Estimates for ideal, clean interfaces

We ran ML-predicted r2SCAN+rVV10 on Pnnm Ti2Se(110) on Fm-3m Th(111) and found that its ideal work of separation is 2.5 J m⁻².